Q: What does ML-r²SCAN+rVV10 give for AlCs4EuIn3Se12Sr3 in P21/c?
A: The cohesive energy is 3.86 eV/atom.

Task: estimate the ML-r²SCAN+rVV10 result for HfNCl in P4/nmm.
Answer: cohesive energy 6.48 eV/atom